These notes report only estimates from a machine-learned model of what the named methods would give, not calculations or measurements. Some random noise has been added.

For the RuAl(110)-on-Sr-ended SrHfO3(101) (orthorhombic perovskite structure) interface carrying an amount of Cl equivalent to 2/3 ML (remark: this method failed a lab check: a work of adhesion's change between two substrates), ML-predicted r2SCAN+rVV10 gives the film-substrate work of separation (including relaxation, with the impurity remaining on the surface where it is more stable) as 0.77 J/m2.
The ML-predicted r2SCAN data give the work of separation (relaxed separated slabs minus the joined interface, per unit area, with the impurity on its preferred side) for In(101) bonded to rock salt-type ZrC(001) with 7.2e14 atoms/cm² of S in between (remark: not checked against measurements) as about 0.0 J/m2.
Our ML-predicted r2SCAN+rVV10 estimate of the work of adhesion (energy per area to part the interface into relaxed surfaces, leaving the impurity where the energy is lower) for the W(110)/TaN(001) (rock salt structure) boundary decorated with Zr impurities at 4.2e14 cm⁻² (remark: this method has passed no lab check, and failed one on pairs that react) is 2.18 J/m2.
At the ML-predicted r2SCAN+rVV10 level, the relaxed work of separation for Pt(111) bonded to delafossite-type PtCoO2(01-12) with an amount of O equivalent to 1/2 ML in between (remark: this method has passed no lab check, and failed one on pairs that react) is 1.51 J/m².
The ML-predicted r2SCAN functional places the work of separation (relaxed separated slabs minus the joined interface, per unit area, with the impurity on its preferred side) for an overlayer of Au(001) on IrO2(110) (rutile structure) with an amount of Mn equivalent to 0.44 ML at the buried interface (remark: not checked against measurements) at 1.2 J/m2.
Based on ML-predicted r2SCAN+rVV10, the film-substrate work of separation (including relaxation, with the impurity remaining on the surface where it is more stable) for the interface between Ru(0001) and β-silicon nitride-type Si3N4(10-10) containing O at a coverage of 1/3 ML (remark: this method failed its lab check) is estimated at 1.8 J/m².
In the ML-predicted r2SCAN description of Ti5Si3(10-10) (Mn5Si3 structure) covered first with C at an areal density of 8.8 nm^-2 and then with In(101) (remark: not checked against measurements), the interfacial work of separation is 0.3 J/m².
According to ML-predicted r2SCAN, the relaxed work of separation for TiN(001) bonded to Ti-ended 312 MAX-type Ti3AlC2(0001) with 8.2e14 atoms/cm² of O in between (remark: not checked against measurements) equals about 0.90 J/m2.
Result for a film of Nb(110) on rock salt-type MgO(001) with F at 2.8 atoms per nm² at the interface (remark: this method failed a lab check: a work of adhesion's change between two substrates), ML-predicted r2SCAN+rVV10 level, relaxed work of separation (impurity left on the energetically preferred surface): 0.57 J/m2.
We report the ML-predicted r2SCAN+rVV10 work of separation after relaxation for the Bi(0001)-on-NiSi(111) (MnP structure) interface carrying 4.4 atoms/nm² of O (remark: this method has passed no lab check, and failed one on pairs that react) as 0.8 J/m².
